Task: estimate the ML-r2SCAN+U result for Mg2Ni9O13 (C2/m, #12).
Answer: plasma frequency 1.31 eV

Q: What does ML-r2SCAN+rVV10 give for CaY4Cd2Bi15Sb8 (Immm, #71)?
A: The plasma frequency is 3.66 eV.

Task: estimate the ML-r2SCAN result for CsPtHg3 (Pm-3m, #221).
Answer: plasma frequency 3.67 eV

Task: estimate the ML-r2SCAN result for Y2Fe4Al3C3 (P4mm).
Answer: plasma frequency 2.00 eV

Q: What does ML-r2SCAN give for Al5Fe3Co6SiGe (Pmm2, #25)?
A: The plasma frequency is 3.15 eV.

Q: What does ML-r2SCAN give for SrNiPdZn (R3m, #160)?
A: The plasma frequency is 4.85 eV.

Task: estimate the ML-r2SCAN result for TmPd2In (Fm-3m, #225).
Answer: plasma frequency 6.24 eV

Q: What does ML-r2SCAN+rVV10 give for HfZn2Sn (P4/mmm)?
A: The plasma frequency is 5.89 eV.

Q: What does ML-r2SCAN give for Y2Mg2ZrNi11 (R3m, #160)?
A: The plasma frequency is 2.62 eV.

Task: estimate the ML-r2SCAN result for Y2ZrNi3Si3 (P-6m2, #187).
Answer: plasma frequency 3.59 eV

Task: estimate the ML-r2SCAN result for ZrTa5 (P6/mmm, #191).
Answer: plasma frequency 4.76 eV

Q: What does ML-r2SCAN give for RuBi3 (Im-3, #204)?
A: The plasma frequency is 2.05 eV.